Estimates for ideal, clean interfaces

ML-r2SCAN+rVV10 predicts that SrMnO₃ (100) [Pm3̄m] with an Ir₃Si₄ (100) [Pnma] overlayer (remark: this method failed a lab check: work of separation) has an interface separation energy of 3.06 J/m2. ML-r2SCAN+rVV10 gives LiBr (110) [Fm3̄m] with a HfS₂ (0001) [P3̄m1] overlayer an interface separation energy of 0.19 J/m2. ML-r2SCAN+rVV10 gives MnPt (110) [P4/mmm] with a PdCoO₂ (011̄5) [R3̄m] overlayer an interface separation energy of 2.97 J/m2. ML-r2SCAN+rVV10 gives the OsB₂ (210)/Zn (0001) interface (remark: this method has passed no lab check, and failed one on pairs that react) a work of interfacial separation per unit area of 2.1 J/m2. ML-r2SCAN+rVV10 gives K₂PtS₂ (011) [Immm] with a NbAs (103) [I4₁md] overlayer (remark: this method failed a lab check: work of separation) an interface separation energy of 0.46 J/m2. ML-r2SCAN+rVV10 gives P6/mmm ZrB2(10-11) on P63/mmc Ta4AlC3(0001) an interface separation energy of 4.33 J/m2. ML-r2SCAN+rVV10 predicts that P63/mmc Zr3Al3C5(0001) on C2/m TaAs2(20-1) has an interface separation energy of 2.39 J/m2. ML-r2SCAN+rVV10 gives BaGeO₃ (001) [P2₁2₁2₁] with a LaBi (100) [Fm3̄m] overlayer (remark: this method failed a lab check: work of separation) an interface separation energy of 0.93 J/m2. ML-r2SCAN+rVV10 gives Ti₂C (100) [Fd3̄m] with a MoB (001) [I4₁/amd] overlayer an interface separation energy of 4.85 J/m2. ML-r2SCAN+rVV10 predicts that CaZn₂As₂ (0001) [P3̄m1] with a GaAs (111)A [F4̄3m] overlayer has an interface separation energy of 1.02 J/m2. ML-r2SCAN+rVV10 gives Pt (111) [Fm3̄m] with an IrGe₄ (101̄1) [P3₁21] overlayer an interface separation energy of 3.25 J/m2. ML-r2SCAN+rVV10 gives BeO (0001)A [P6₃mc] with an Ir (111) [Fm3̄m] overlayer (remark: this method failed a lab check: work of separation) an interface separation energy of 1.91 J/m2.